Values estimated by a neural network (not simulated directly):

ML-r2SCAN+rVV10 with HSE06 band edges run on KBr(001) with a Pt(001) overlayer finished: electron barrier = 2.7 eV